Surrogate-model predictions

bulk 2H-MoS2, Mg on Mo's site next to a vacancy of S by surrogate HSE06 => binding energy (positive if they attract) (Mg_Mo(-2) + v_S(0) → Mg_Mo–v_S(-2)) 0.82 eV
β-Ga2O3, interstitial Be next to interstitial Fe by ML-HSE06 => association energy for Be_i(+2) + Fe_i(+1) → Be_i–Fe_i(+3) -0.71 eV
cubic GaSb, substitutional Ge on the Ga site next to a single Ga vacancy by ML-estimated HSE06 (remark: shallow levels aren't counted) => E(-1/-2) − E_VBM 0.21 eV
diamond cubic Si (Fd-3m), extra, interstitial Co atom beside K substituting for Si by surrogate HSE06 => fixed-charge binding energy (q = +1) 0.94 eV
Ge (Fd-3m), O migration by the interstitial mechanism, diamond-cubic, charge -2 by ML-r2SCAN => long-range migration barrier 1.38 eV
rutile GeO2 (P42/mnm), nearest-neighbour configuration of Se substituting for O and Te on the O sublattice by ML-estimated HSE06 (remark: shallow levels aren't counted) => transition level above valence band (+2/+1) 1.52 eV
cubic diamond (C), interstitial N as a nearest neighbour of P occupying one C site by ML-estimated HSE06 => binding energy of the +1 complex 0.04 eV
low quartz (SiO2), complex of an extra, interstitial Cr atom and a Cr interstitial by surrogate HSE06 => binding energy in the neutral charge state 1.25 eV
HfO2 (Pca21), vacancy-mediated Re diffusion, polar orthorhombic, on Hf's site, paired with a vacancy of Hf, charge -1 by estimated HSE06 => migration barrier 3.05 eV
HfZrO4, +2 state of interstitially diffusing Ta, ordered ferroelectric by estimated r2SCAN => kinetic barrier to long-range diffusion 2.37 eV
periclase (MgO), In_Mg-F_i complex by ML-HSE06 => defect-pair binding energy for In_Mg(+1) + F_i(-1) → In_Mg–F_i(0) 0.53 eV
bixbyite In2O3, Lu on In's site next to a vacancy of O by surrogate HSE06 => binding energy (positive if they attract) (Lu_In(0) + v_O(+2) → Lu_In–v_O(+2)) -0.15 eV
zinc-blende SiGe (F-43m), N-on-Ge substitution immediately neighbouring C substituting for Si, an ordered alloy by surrogate HSE06 (remark: shallow levels aren't counted) => 0/-1 level relative to the VBM 0.65 eV
zinc-blende GaAs (F-43m), single Cl interstitial and the Sn-on-Ga substitution on neighbouring sites by ML-HSE06 => energy gain upon Sn_Ga(+1) + Cl_i(+1) → Sn_Ga–Cl_i(+2) -0.31 eV
tetragonal SnO, C on O's site next to Mn on Sn's site by ML-predicted HSE06 (remark: shallow levels aren't counted) => energy of the +4/+3 transition below the conduction band bottom 0.43 eV
anatase TiO2, Zr replacing a Ti atom beside Sc replacing a Ti atom by surrogate HSE06 (remark: shallow levels aren't counted) => transition level for +1/0 relative to the VBM 0.76 eV
orthorhombic Si2N2O, V_O vacancy next to a Cl_i interstitial by surrogate HSE06 => binding energy (positive if they attract) (between neutral defects) 2.15 eV
zinc-blende ZnSe, C substituting for Se as a nearest neighbour of Al occupying one Zn site by ML-HSE06 => binding energy (positive if they attract) (Fermi level at the valence band's top) 0.19 eV
α-Al2O3, interstitial Mn, q = 0 by surrogate r2SCAN => migration barrier 2.34 eV
zircon (ZrSiO4), Si at an O site next to Ti in place of one Zr atom by ML-predicted HSE06 => binding energy (attraction positive) for Si_O(0) + Ti_Zr(0) → Si_O–Ti_Zr(0) 1.18 eV
2H-AlN, Y substituting for Al beside Nb on the Al site by ML-estimated HSE06 (remark: shallow levels aren't counted) => transition level above valence band (-1/-2) 5.52 eV
InGaZnO4 (P2/m), aluminum on the zinc site next to tantalum substituting for gallium, an ordered alloy by ML-predicted HSE06 => binding energy (positive if they attract) (Al_Zn(+1) + Ta_Ga(+2) → Al_Zn–Ta_Ga(+3)) -0.54 eV
4H-SiC, complex of an extra, interstitial H atom and a Li_i interstitial by ML-predicted HSE06 => binding energy of the pair in charge state +2 0.1 eV
C54 TiSi2, O substituting Ti and migrating via a Ti vacancy by ML-estimated r2SCAN => activation energy for migration 3.99 eV